Machine-learning estimates, not calculations

According to ML-estimated DFT-HSE06, the Li_Zn–Co_i pair in zinc blende ZnS (No. 216) has a pairing energy ((Li_Zn-Co_i)⁰ formed from Li_Zn⁻ + Co_i⁺, isolated defects minus complex) of 0.78 eV.